# Neural-network predictions for materials that may not exist (not first-principles results)

Al16H20MnN6O8 (P-1); ML-r2SCAN+rVV10; logarithmic derivative of the magnetic moment with respect to volume: 0.04
Zr3WN6 (R3); ML-r2SCAN shifted to the HSE06 gap; index of refraction at 589 nm: 3.40
Pb (100)/CuGaS2 (110); ML-r2SCAN+rVV10; interfacial dipole: -1.22 eV
Zr2Mn3Al (R-3m); ML-r2SCAN; imaginary dielectric function ε_2(633 nm): 21.0
HgMg2AsS4 (P21); ML-r2SCAN; lattice vibrational free energy at 200 K: 13.8 meV atom⁻¹
Sr2Ga7Zn (P-4m2); ML-r2SCAN; minimum unscreened plasma frequency: 2.47 eV
NaCa2VO6 (R3); ML-r2SCAN shifted to the HSE06 gap + spin-orbit coupling; refractive index n_c at 589 nm: 2.24
CsBa2LaBe8Ga8N16 (I4/m); ML-r2SCAN; magnetization M: 0.000 μB/atom